RbTa4I11 (Pmma, No. 51) was studied in ML-HSE06, where its estimated energy band gap equals 0.91 eV.
LaSe2Br2 (P-1, No. 2) was studied in ML-HSE06, where its estimated energy band gap equals 1.85 eV.
(NO)(AlF5)(NO3) (P-1, No. 2) was studied in ML-HSE06, where its estimated energy band gap equals 5.10 eV.
B14H20CoSi2 (P21) was studied in ML-HSE06, where its estimated energy band gap equals 2.54 eV.
Within ML-HSE06, SrAg2SnS4 (I222, No. 23) is found to have an estimated energy band gap of 1.09 eV.
Within ML-HSE06, Tb2AmV3O9 (P-3, No. 147) (remark: 4f levels left out) is found to have an estimated energy band gap of 1.61 eV.
NaKF2 (R-3m) was studied in ML-DD-r2SCANH with spin-orbit coupling, where its estimated energy band gap equals 11.26 eV.
Within an ML model of an optimally tuned hybrid with spin-orbit coupling, Na2BaMg(PO4)2 (P-3) is found to have an estimated energy band gap of 9.16 eV.
Within ML-HSE06, CuSi2O5 (P21/c) is found to have an estimated energy band gap of 4.44 eV.
Al2(TeO3)3 (P21/c) was studied in ML-HSE06, where its estimated energy band gap equals 4.80 eV.
Within ML-HSE06, Cs3Pb(CO3)I4 (Pnma) is found to have an estimated energy band gap of 3.39 eV.
Within ML-HSE06, SrZnV2O7 (P21/c, No. 14) is found to have an estimated energy band gap of 4.57 eV.